Estimates, from a fitted model

Columns: ML-estimated formation enthalpy [eV per atom]; ML-estimated Debye temperature [K]; ML-estimated thermal conductivity κ [W/(m K)]
Cs$_3$K(WO$_4$)$_2$: -2.36 177 1.1
Ge$_4$Sb$_2$Se$_7$: -0.33 211 0.9
Ba$_2$Sn$_3$Cl$_{10}$: -1.81 179 0.52
VTiF$_6$: -3.43 390 3.2
cubic La$_{1.9}$Sc$_{0.1}$C$_{2.946}$ [#220]: -0.34 361 2.9
SrAs$_2$O$_4$: -2.03 285 2.0
NdCoO2.2388S0.7462 [Pnma]: -2.40 365 2.8
Fe$_2$Hg$_2$Te$_2$H$_2$O$_{11}$: -1.14 306 2.0
OsCl3: -0.58 165 2.8
CdBr: -0.80 138 1.1
OsPb$_2$: 0.27 163 7.2
VCd$_3$: 0.11 244 32
IRh [Cmcm]: -0.16 171 14
Mg2VAl: -0.04 464 23
Cu$_2$VSi: -0.20 386 16
Na$_2$Ag$_4$Hg$_2$O$_5$: -0.62 171 1.4
Ni$_3$Au: 0.00 317 77
Sr$_2$Ta$_2$Ga$_4$O$_{13}$: -2.76 395 2.1
hexagonal TcP$_2$ [#194]: -0.56 643 19
LuS3 [Cmcm]: -1.47 246 5.2
monoclinic NaSeF$_5$ [#9]: -2.13 231 1.0
NH4Ga(SeO4)2: -1.02 319 1.4
TmVS$_4$: -1.40 263 2.2
P4Pd: -0.32 416 12
Na$_4$Mg$_3$Te$_5$O$_{15}$: -1.84 325 1.7
AsBi$_2$: 0.00 150 6.7
iron(III) iodide (FeI$_3$): -0.30 120 1.1
Pt$_5$Ru$_3$: 0.01 360 80
Si$_3$P: -0.13 504 21
Cu$_{0.828}$Ag$_{0.092}$Co$_{2.07}$S$_4$: -0.50 354 5.1
Li2GaB2W2: -0.28 414 19
cubic Zr$_{0.95}$Tb$_{0.05}$C$_{0.98}$ [#225]: -1.03 678 25